A fitted model's guesses (not simulated directly)

compound & functional & remark & modulus of elasticity in tension [GPa] \\
\hline
amorphous Si87Ti13 oxide & ML-r2SCAN+rVV10 & a learned potential made the glass & 63 \\
Te-As glass (4 at.% As, balance Te) & ML-r2SCAN+rVV10 & a learned potential made the glass & 18.9 \\
Ge-Sb-Te-S glass (24 at.% Sb, 22 at.% Te and 21 at.% S, balance Ge) & ML-r2SCAN+rVV10 & a learned potential made the glass & 29.9 \\
Se-Te-Ge glass (31 at.% Te and 15 at.% Ge, balance Se) & ML-r2SCAN+rVV10 & a learned potential made the glass & 15.6 \\
Fe-P-N glass (13 at.% P and 12 at.% N, balance Fe) & ML-r²SCAN & a learned potential made the glass; the modulus is about 15% above a fully relaxed glass's & 149 \\
amorphous H74Hf26 oxynitride with 6% N & ML-r2SCAN+rVV10 & a learned potential made the glass & 85 \\
amorphous Mo58Ge18Te12W12 oxide & ML-r2SCAN+rVV10 & a learned potential made the glass & 41.4 \\
amorphous La69Hf15Mg11Zr5 oxide & ML-r2SCAN+rVV10 & a learned potential made the glass & 91 \\
zinc germanium scandium indium oxide glass (Ge/(Zn+Ge+Sc+In) = 0.24, Sc/(Zn+Ge+Sc+In) = 0.21, In/(Zn+Ge+Sc+In) = 0.04) & ML-r2SCAN+rVV10 & a learned potential made the glass & 96 \\
SiCaON glass (33.9 at.% Si, 3.4 at.% Ca, 45.8 at.% O and 16.9 at.% N) & ML-r2SCAN+rVV10 & a learned potential made the glass & 105 \\
aluminum magnesium oxide glass (Al$_{0.81}$Mg$_{0.19}$O$_{1.405}$) & ML-r2SCAN+rVV10 & a learned potential made the glass & 148 \\
Te-Se-Ge glass (28 at.% Se and 16 at.% Ge, balance Te) & ML-r2SCAN+rVV10 & a learned potential made the glass & 17.3 \\
Se-P glass (18 at.% P, balance Se) & ML-r2SCAN+rVV10 & a learned potential made the glass & 13.0 \\
HfAlON glass (26.5 at.% Hf, 9.8 at.% Al, 56.1 at.% O and 7.7 at.% N) & ML-r2SCAN+rVV10 & a learned potential made the glass & 159 \\
SiHfAlON glass (18.4 at.% Si, 14.1 at.% Hf, 3.6 at.% Al, 51.1 at.% O and 12.8 at.% N) & ML-r2SCAN+rVV10 & a learned potential made the glass & 120 \\
S-Sb glass (8 at.% Sb, balance S) & ML-r2SCAN+rVV10 & a learned potential made the glass & 10.9 \\
amorphous Zr77V23 oxide & ML-r2SCAN+rVV10 & a learned potential made the glass & 125 \\
AlHfLaON glass (25.2 at.% Al, 11.8 at.% Hf, 2.4 at.% La, 51.5 at.% O and 9.1 at.% N) & ML-r2SCAN+rVV10 & a learned potential made the glass & 150 \\
Ag$_{4}$Te glass & ML-r2SCAN+rVV10 & a learned potential made the glass & 45.9 \\
Al-Se glass (39 at.% Se, balance Al) & ML-r2SCAN+rVV10 & a learned potential made the glass & 58 \\
boron silicon zirconium oxide glass (Si/(B+Si+Zr) = 0.27, Zr/(B+Si+Zr) = 0.22) & ML-r2SCAN+rVV10 & a learned potential made the glass & 54 \\
Se-In-Ge glass (32 at.% In and 16 at.% Ge, balance Se) & ML-r2SCAN+rVV10 & a learned potential made the glass & 33.8 \\
amorphous Si73Al16Ba11 oxide & ML-r2SCAN+rVV10 & a learned potential made the glass & 63 \\
As-Sb-Te-Ge glass (30 at.% Sb, 16 at.% Te and 15 at.% Ge, balance As) & ML-r2SCAN+rVV10 & a learned potential made the glass & 32.2 \\
SiC$_{0.129}$N$_{0.484}$ glass (density 2.334 g/cm³) & ML-r2SCAN+rVV10 & a learned potential made the glass & 142 \\
hafnium lanthanum magnesium oxide glass (La/(Hf+La+Mg) = 0.24, Mg/(Hf+La+Mg) = 0.16) & ML-r2SCAN+rVV10 & a learned potential made the glass & 122 \\
tantalum bismuth lead oxide glass (Bi/(Ta+Bi+Pb) = 0.2, Pb/(Ta+Bi+Pb) = 0.17) & ML-r2SCAN+rVV10 & a learned potential made the glass & 65 \\
tungsten niobium tantalum lead oxide glass (Nb/(W+Nb+Ta+Pb) = 0.35, Ta/(W+Nb+Ta+Pb) = 0.2, Pb/(W+Nb+Ta+Pb) = 0.05) & ML-r2SCAN+rVV10 & a learned potential made the glass & 45.9 \\
zirconium tantalum oxide glass (Ta/(Zr+Ta) = 0.25) & ML-r2SCAN+rVV10 & a learned potential made the glass & 129 \\
Co-Fe-B glass (24 at.% Fe and 11 at.% B, balance Co) & ML-r²SCAN & a learned potential made the glass; the modulus is about 15% above a fully relaxed glass's & 163 \\
gallium tantalum hafnium oxide glass (Ta/(Ga+Ta+Hf) = 0.27, Hf/(Ga+Ta+Hf) = 0.21) & ML-r2SCAN+rVV10 & a learned potential made the glass & 108 \\
amorphous C46B29N25 at 2.801 g/cm³ & ML-r2SCAN+rVV10 & a learned potential made the glass & 429 \\